{"formula": "Fr2NaCeCl6", "sg": "Fm-3m", "xc": "ML-r²SCAN+U", "distance to the next valence band of its spin [eV]": 2.106}
{"formula": "Cu4O(AsO4)2", "sg": "P-1", "xc": "ML-DFT-r2SCAN", "distance to the next valence band of its spin [eV]": 0.008}
{"formula": "RbCeMgS3", "sg": "Cmcm", "xc": "ML-r²SCAN+rVV10", "distance to the next valence band of its spin [eV]": 0.000}
{"formula": "Mn15O20Cl6", "sg": "Fm-3m", "xc": "ML-r²SCAN+U", "distance to the next valence band of its spin [eV]": 0.002}
{"formula": "Ca2CrB8", "sg": "P-1", "xc": "ML-r²SCAN+U", "distance to the next valence band of its spin [eV]": 0.184}
{"formula": "UBiS4", "sg": "P2/m", "xc": "ML-r²SCAN+rVV10", "distance to the next valence band of its spin [eV]": 0.195}
{"formula": "RbCoVCl6", "sg": "C2", "xc": "ML-r²SCAN+U+rVV10", "distance to the next valence band of its spin [eV]": 0.051}
{"formula": "GdPdF6", "sg": "P-1", "xc": "ML-DFT-r2SCAN", "distance to the next valence band of its spin [eV]": 0.817}
{"formula": "Ni4O(PO4)2", "sg": "P-1", "xc": "ML-r²SCAN+U", "distance to the next valence band of its spin [eV]": 0.016}
{"formula": "Gd4Si2O7Se3", "sg": "I4_1/amd", "xc": "ML-DFT-r2SCAN", "distance to the next valence band of its spin [eV]": 0.005}
{"formula": "Na2MgMn2O6", "sg": "R-3", "xc": "ML-r²SCAN+U", "distance to the next valence band of its spin [eV]": 0.019}
{"formula": "CaMnV2Cd2P2O14", "sg": "P-1", "xc": "ML-r²SCAN+U", "distance to the next valence band of its spin [eV]": 0.084}
{"formula": "Li4PtIrO6", "sg": "R3m", "xc": "ML-DFT-r2SCAN", "distance to the next valence band of its spin [eV]": 0.106}
{"formula": "NbCrPtO6", "sg": "P42nm", "xc": "ML-r²SCAN+U", "distance to the next valence band of its spin [eV]": 0.000}
{"formula": "Sn7MnFe6F34", "sg": "C2/m", "xc": "ML-r²SCAN+U", "distance to the next valence band of its spin [eV]": 0.149}
{"formula": "Sr2IrO4Cl", "sg": "Pbcm", "xc": "ML-r²SCAN+U", "distance to the next valence band of its spin [eV]": 0.000}